Estimates, from a fitted model

For each compound: ML-estimated band gap [eV]; ML-estimated polycrystalline bulk modulus [GPa]; ML-estimated atomic volume [Å³]; ML-estimated Debye temperature [K]
Ge1 Mo1 O7 Zn2 (P2<sub>1</sub>, no. 4): 3.77 64 13.31 361
Bi2 Cl2 Cr1 O11: 2.95 36.5 14.81 235
K4ZnAs1.92N0.08: 1.36 17.3 36.2 183
F4 O1: 4.91 5.5 14.58 162
Li1 P1 Se4 Zn1: 2.42 29.7 23.9 221
Al1 Cs1 Ge2 Te6: 1.03 17.3 35.4 146
La1 P2 Sn2 Te7: 0.74 29.1 31.6 157
Sn<sub>0.99</sub>B<sub>0.01</sub>O<sub>2</sub>: 3.82 212 11.78 554
Br6 O13 Pb11 Pr2: 2.67 44.7 21.3 173
Ba<sub>0.1</sub>As<sub>2</sub>Fe<sub>2</sub>H<sub>2</sub>Pb<sub>0.9</sub>O<sub>10</sub>: 2.11 92 11.52 407
Li<sub>0.09</sub>Na<sub>0.91</sub>PS<sub>2</sub>: 2.60 20.6 22.3 248
Sr<sub>2</sub>ZnMo<sub>0.95</sub>W<sub>0.05</sub>O<sub>6</sub>: 2.75 138 12.43 378
Fe<sub>0.3</sub>La<sub>1.7</sub>O<sub>3</sub>: 2.97 134 15.32 387
Cd2 Cu4 Ga2 Se11 Sn2: 1.16 52 24.0 222
Ga<sub>0.67</sub>Sb<sub>1.33</sub>Se<sub>0.15</sub>: 0.71 43.2 28.2 226
Nd1 Te2 Tl1: 0.96 30.8 35.2 153